According to ML-r2SCAN+rVV10, monoclinic Cd₂Ba₂P₃ [No. 12] has an effective hole mass of 0.50 m_e. According to ML-r2SCAN, Zn3BeS4 [I-42m] has an effective hole mass of 0.81 m_e. At the ML-r2SCAN+U level, trigonal Mn₂CaO₃ [No. 164] shows an effective hole mass of 3.14 m_e. According to ML-r2SCAN+rVV10, orthorhombic Hg₁₅Pu₃Ce₂S₁₀Cl₃₀ [No. 25] has an effective hole mass of 2.52 m_e. According to ML-r2SCAN, hexagonal BaP [No. 187] has an effective hole mass of 0.77 m_e. At the ML-r2SCAN level, monoclinic Pt₆Cu₄N₅F₅ [No. 14] shows an effective hole mass of 1.37 m_e. According to ML-r2SCAN+rVV10, rhombohedral Pt₃TeS₈ [No. 166] has an effective hole mass of 1.19 m_e. According to ML-r2SCAN, NaOsF6 [R-3] has an effective hole mass of 19.2 m_e. At the ML-r2SCAN+rVV10 level, rhombohedral Ga₂SrSb₆ [No. 146] shows an effective hole mass of 0.37 m_e. At the ML-r2SCAN level, orthorhombic Ti₆Sc₄Mg₃Ca₃O₂₄ [No. 25] shows an effective hole mass of 2.89 m_e. At the ML-r2SCAN+U level, monoclinic Nb₃SrO₇N [No. 8] shows an effective hole mass of 3.9 m_e. At the ML-r2SCAN+rVV10 level, Pb7H10N2S6 [P21] shows an effective hole mass of 1.13 m_e. According to ML-r2SCAN+rVV10, triclinic C₁₄H₂₆Cl₄Hg₂N₂O₄P₂S₂ [No. 2] has an effective hole mass of 6.9 m_e. According to ML-r2SCAN, K2Si4O9 [P63/m] has an effective hole mass of 2.79 m_e. At the ML-r2SCAN+rVV10 level, rhombohedral PuHBr₂ [No. 160] shows an effective hole mass of 19.2 m_e. According to ML-r2SCAN+rVV10, monoclinic Cs₄Te₄SeS [No. 8] has an effective hole mass of 1.46 m_e. According to ML-r2SCAN+rVV10, cubic LuKCs₂Cl₆ [No. 225] has an effective hole mass of 3.00 m_e. According to ML-r2SCAN+rVV10, averaged at 300 K, trigonal V₂LuRb₃O₈ [No. 164] has an average hole effective mass of 4.3 m_e. According to ML-r2SCAN, tetragonal BiGaNi₂Ti₂ [No. 122] has an effective hole mass of 1.54 m_e. According to ML-r2SCAN, monoclinic Zn₂LiBO₄ [No. 7] has an effective hole mass of 2.64 m_e. At the ML-r2SCAN+rVV10 level, Ba4OSeS2 [P2/m] shows an effective hole mass of 1.06 m_e. At the ML-r2SCAN+rVV10 level, P15H [P-1] shows an effective hole mass of 1.24 m_e. At the ML-r2SCAN+rVV10 level, monoclinic Au₂KRb₃As₂ [No. 6] shows an effective hole mass of 2.63 m_e. At the ML-r2SCAN+rVV10 level, monoclinic La₅H₁₀ClAs₃ [No. 5] shows an effective hole mass of 1.53 m_e. According to ML-r2SCAN, monoclinic MnCaRbH₄ [No. 11] has an effective hole mass of 10.2 m_e. At the ML-r2SCAN level, triclinic Ag₂Sb₂O₇·2H₂O [No. 2] shows an effective hole mass of 7.9 m_e. According to ML-r2SCAN+rVV10, Bi2Te7Cl8 [P-1] has an effective hole mass of 1.61 m_e. According to ML-r2SCAN+rVV10, monoclinic Ir₂In₆Se₂₀S [No. 4] has an effective hole mass of 2.44 m_e. At the ML-r2SCAN level, YFe3IrAs12 [R-3] shows an effective hole mass of 0.79 m_e. According to ML-r2SCAN, monoclinic Na₃RhP₂O₈ [No. 12] has an effective hole mass of 4.1 m_e. At the ML-r2SCAN+rVV10 level, KYTeSe [R3m] shows an effective hole mass of 0.59 m_e. According to ML-r2SCAN+rVV10, orthorhombic Zn₃Hg₂Te₅ [No. 36] has an effective hole mass of 0.56 m_e.